Surrogate-model predictions for possibly hypothetical materials (not calculations):

Crystal & Symmetry & System & Theory & Result \\
\hline
tetragonal LiMg30AlO32 & P4/mmm & 300 K & ML-r²SCAN & phonon thermal diffusivity 9.4 mm²/s \\
tetragonal Mg4F5Al & P4/mmm & - & ML-r²SCAN & bulk modulus B 79 GPa \\
orthorhombic Li2AgSb & Cmcm & - & ML-r2SCAN+rVV10 and r2SCAN & Fröhlich coupling constant α for electrons 0.40 \\
monoclinic CsTl2IF2 & P21/m & - & ML-r2SCAN+rVV10 & VB1–VB2 splitting 0.133 eV \\
monoclinic SmAgSeS & P21 & - & ML-r²SCAN & (e31,f²/ε)_max 0.95 GPa \\
tetragonal Ca4Gd2Al2SiO12 & P-421m & 300 K & ML-r²SCAN & volumetric heat capacity at constant volume 2.51 MJ/(m³ K) \\
orthorhombic CaCr2B6 & Immm & - & ML-r²SCAN & energy of the lowest-lying plasmon 20.4 eV \\
monoclinic TiGePbO4 & Cc & - & ML-HSE & sub-gap reflectivity R 0.158 \\